Machine-learning estimates, not calculations

zirconium (0001) on top of TaN-terminated ε-TaN-type tantalum nitride (11−21) was studied in ML-predicted r2SCAN+rVV10 (remark: this method has passed no lab check, and failed one on pairs that react), where its reversible work per unit area to separate the interface into two free surfaces equals 4.2 J m-2.
Within ML-predicted r2SCAN+rVV10, orthorhombic strontium pyroniobate (010) on an orthorhombic strontium hafnate (010) substrate is found to have a work per unit area to separate the interface into two free surfaces of 1.3 J m-2.
R-3c TeO3(10-11) on Pnma TlAgTe(001) was studied in ML-predicted r2SCAN+rVV10, where its work per unit area to separate the interface into two free surfaces equals 1.7 J m-2.
Within ML-predicted r2SCAN+rVV10, palladium (001) on top of potassium chloride (110) (remark: this method failed a lab check: a work of adhesion's change between two substrates) is found to have a reversible work per unit area to separate the interface into two free surfaces of 0.7 J m-2.
Within ML-predicted r2SCAN+rVV10, rhombohedral nickel(II) sulfide (11-20) on a cubic potassium hexachlorostannate (110) substrate (remark: this method failed a lab check: work of separation) is found to have a work per unit area to separate the interface into two free surfaces of 0.2 J m-2.
orthorhombic cesium lead bromide (010) on a cubic aluminum arsenide (110) substrate was studied in ML-predicted r2SCAN+rVV10, where its work per unit area to separate the interface into two free surfaces equals 0.5 J m-2.
F-43m GaN(110) on Im-3 CoSb3(110) was studied in ML-predicted r2SCAN+rVV10, where its work per unit area to separate the interface into two free surfaces equals 1.4 J m-2.
Within ML-predicted r2SCAN+rVV10, tetragonal iron platinum (101) on a cubic SrPd2 (111) substrate is found to have a work per unit area to separate the interface into two free surfaces of 2.4 J m-2.